Estimates, from a fitted model

Columns: ML-estimated bandgap [eV]; ML-estimated thermal conductivity κ [W/(m K)]; ML-estimated enthalpy of formation [eV/atom]
HSrBrO | 5.8 2.24 -2.24
BeCu2SnSe4 | 1.2 3.30 -0.49
Ba0.94Sr0.06Ir4S8 | 1.1 3.60 -0.76
CuVS | 0.8 2.55 -0.66
K2ZnSeI2Br6 | 2.2 0.416 -0.97
YS0.94W0.06O4 | 4.0 4.36 -2.70
Ba2Se18Te3V4 | 1.1 0.62 -0.68
Cs2Y2Sb2Se9 | 1.5 0.60 -1.14
Hf3CdB4N2O10 | 4.4 3.54 -2.73
Ba0.81Ca0.19TiO3 | 3.4 2.87 -3.45
Ba3DyRhO6 | 2.3 1.33 -2.81
K2SrZnSb2 | 0.8 0.88 -0.70
TiNbH5O7 | 3.8 1.54 -1.95
Sc4AgInSe4O18 | 4.1 2.01 -2.06
Mg3.98Cu0.02Nb2O9 | 4.1 4.44 -3.04
K2BaSnSe4 | 2.5 0.92 -1.36
MgAg2Cl4 | 4.2 0.497 -1.30
MgSiAg2Se4 | 2.5 0.399 -0.63
In0.2Ga0.8P | 2.2 20.0 -0.48
Pr3NO7 | 3.3 1.38 -2.83
Dy0.25Lu0.75ZnPO | 1.9 2.91 -2.04
TlHgSbSe3 | 1.4 0.367 -0.30
MgV2Te1.2S2.8 | 0.70 2.04 -1.08
Al(IO3)3 (aluminum iodate) | 4.3 1.58 -0.88